compound; theory; remark; work of separation W_sep without relaxation [J/m^2]
amorphous alumina–Ir3Tc interface; ML-r²SCAN; a learned potential made the glass; 1.67
amorphous zirconia–Mo3Mg interface; ML-r²SCAN; a learned potential made the glass; 2.38